Rough figures, taken from calculations and perturbed at random.

At the approximate r²SCAN+rVV10 level, the interfacial work of separation for I4/mmm SrGa4(112) on F-43m InAs(100) (remark: this method failed a lab check: work of separation) is about 1.18 J m⁻².
With exchange and correlation described by approximate r²SCAN+rVV10, the interfacial work of separation for TlAlF₄(001) [P4/mmm] covered by Rh(100) [Fm3̄m] (remark: this method failed a lab check: work of separation) is 1.0 J m⁻².
Entry for Ga(010) deposited on TaSi₂(101̄1): approximate r²SCAN+rVV10 interfacial work of separation = about 1.8 J m⁻².
Based on approximate r²SCAN+rVV10, the interfacial work of separation for Cu₃Au(111) deposited on CoSi(110) is estimated at 2.4 J m⁻².
For SrSe(100) [Fm3̄m] covered by ZrGeO₄(001) [I4₁/a], the interfacial work of separation at the approximate r²SCAN+rVV10 level of theory is about 0.82 J m⁻².
Q: What is the approximate r²SCAN+rVV10 interfacial work of separation for La₂Hf₂O₇(110) [Fd3̄m] covered by Cu₃NbS₄(110) [P4̄3m]? A: about 0.25 J m⁻².
With the approximate r²SCAN+rVV10 functional, the interfacial work of separation for F-43m LuNiSb(110) on Pm-3m LaAlO3(110) works out to about 1.09 J m⁻².
Checked the approximate r²SCAN+rVV10 interfacial work of separation for BaNiO₃(112̄0) [P6₃/mmc] covered by Nb(110) [Im3̄m] (remark: this method failed a lab check: work of separation) and got 4.50 J m⁻².
Result for IrSb₃(110) [Im3̄] covered by AlP(110) [F4̄3m], approximate r²SCAN+rVV10 level, interfacial work of separation: 1.1 J m⁻².
At the approximate r²SCAN+rVV10 level, the interfacial work of separation for HfS₂(0001) [P3̄m1] covered by BaMg₂P₂(0001) [P3̄m1] is about 0.28 J m⁻².
Q: What is the approximate r²SCAN+rVV10 interfacial work of separation for Pm(0001) [P6₃/mmc] covered by PrMg(111) [Pm3̄m]? A: 1.7 J m⁻².
In approximate r²SCAN+rVV10, the interfacial work of separation associated with CuS₂(100) [Pa3̄] covered by Co₂MnAl(100) [Fm3̄m] is about 3.52 J m⁻².
System: Mo(110) deposited on MgO(001) (remark: this method failed a lab check: a work of adhesion's change between two substrates); functional: approximate r²SCAN+rVV10; interfacial work of separation: 1.19 J m⁻².
The predicted interfacial work of separation for SrO₂(001) [I4/mmm] covered by AlN(101̄0) [P6₃mc], using approximate r²SCAN+rVV10, is about 1.0 J m⁻².
Q: What is the approximate r²SCAN+rVV10 interfacial work of separation for CdZnTe₂(100) [P4̄m2] [zincblende (110)] covered by Si₃Ge(112) [P4̄m2] [diamond structure (110)]? A: about 0.99 J m⁻².
The value we adopt for the approximate r²SCAN+rVV10 interfacial work of separation of CuFeO₂(011̄2) [R3̄m] covered by Ba₃P₄(110) [Fdd2] is about 1.24 J m⁻².
